Machine-learning estimates, not calculations

sapphire (aluminum(III) oxide), Cd_Al-O_i complex by surrogate HSE06 => complex binding energy (positive = bound) for (Cd_Al–O_i)^•• from Cd_Al^• + O_i^• 0.37 eV
2H-moly disulfide, La_Mo-Sc_Mo complex by ML-estimated HSE06 => complex binding energy (positive = bound) for (La_Mo–Sc_Mo)^× from La_Mo^• + Sc_Mo′ 1.02 eV
InGaZnO4 (indium gallium zinc oxide) [P2/m], Na_In-Be_i complex, an ordered alloy by surrogate HSE06 => complex binding energy (positive = bound) for Fermi level at the conduction band minimum 2.38 eV
cubic gallium monoarsenide, Cl_As-V_Ga complex by ML-estimated HSE06 => complex binding energy (positive = bound) for (Cl_As–V_Ga)′ from Cl_As^•• + V_Ga′′′ 2.7 eV
o-hafnium(IV) oxide [Pca2_1], W_Hf-V_O complex by estimated HSE06 => complex binding energy (positive = bound) for (W_Hf–V_O)′′′′ from W_Hf′′′ + V_O′ 1.78 eV
bixbyite diindium trioxide [Ia-3], Hf_In-Fe_i complex by surrogate HSE06 => complex binding energy (positive = bound) for (Hf_In–Fe_i)^• from Hf_In^• + Fe_i^× 0.01 eV
3C-SiC [F-43m], vacancy of Si next to interstitial F by ML-estimated HSE06 => complex binding energy (positive = bound) for Fermi level at the conduction band minimum 1.77 eV
B1 magnesium monoxide, Ti_Mg-Y_Mg complex by estimated HSE06 => complex binding energy (positive = bound) for Fermi level at the valence band maximum -0.81 eV
ordered Hf0.5Zr0.5O2 [Pc], Fe_Zr-Y_Zr complex, an ordered alloy by surrogate HSE06 => complex binding energy (positive = bound) for (Fe_Zr–Y_Zr)′ from Fe_Zr^× + Y_Zr′ 0.15 eV
monoclinic ZrO2 [P21/c], C on O's site next to Na on Zr's site by ML-HSE06 => complex binding energy (positive = bound) for (C_O–Na_Zr)^× from C_O^••• + Na_Zr′′′ 2.82 eV
wurtzite gallium mononitride, Si_N-Zr_Ga complex by estimated HSE06 => complex binding energy (positive = bound) for Fermi level at the valence band maximum -0.89 eV
cubic Sc2O3 [Ia-3], As on O's site next to Nb on Sc's site by ML-estimated HSE06 => complex binding energy (positive = bound) for (As_O–Nb_Sc)^••••• from As_O^••• + Nb_Sc^•• -0.94 eV